Predictions of a model fitted to DFT for known or invented materials:

Ta2AlCoSbMo (space group P-4m2), (113) surface by ML-r²SCAN -> electron work function 4.22 eV